Properties predicted by machine learning for possibly hypothetical materials (not simulated directly)

crystal; space group; case; method; remark; transition level ε(0/1-) measured from the VBM [eV]
La2Mg2Te5; P-4m2; lanthanum monovacancy; ML-HSE06; further charges may be stable; 0.20
Sr8Al10O5(BO3)12; P-1; oxygen monovacancy; ML-DD-RSH-CAM; further charges may be stable; 8.41
copper antimony disulphide; Pnma; chlorine incorporated on the sulfur sublattice; ML-HSE06; further charges may be stable; 1.37
ZnGaBr5; C222_1; bromine self-interstitial; ML-HSE06; further charges may be stable; 1.82
aluminium orthovanadate; P3_121; hydrogen interstitial defect; ML-HSE06; further charges may be stable; 4.82
α-BaHf(PO4)2; -; rubidium incorporated on the barium sublattice; ML-HSE06; further charges may be stable; 0.65
MgTi2O2(PO4)2; P2_1/c; sulfur incorporated on the magnesium sublattice; ML-DD-RSH-CAM; further charges may be stable; 5.81
ThMo6Se6S2; R-3; fluorine incorporated on the sulfur sublattice; ML-HSE06; further charges may be stable; 1.28
Mg2HfO4; C2/m; manganese incorporated on the hafnium sublattice; ML-HSE06; further charges may be stable; 2.12
Y2CuB4O10; P2_1/c; oxygen self-interstitial; ML-HSE06; further charges may be stable; 2.52
Sb2Se3; C2/m; C on Sb's site; ML-HSE06; further charges may be stable; 0.11
lithium niobite (LiNbO2); -; chlorine incorporated on the oxygen sublattice; ML-HSE06; further charges may be stable; 2.02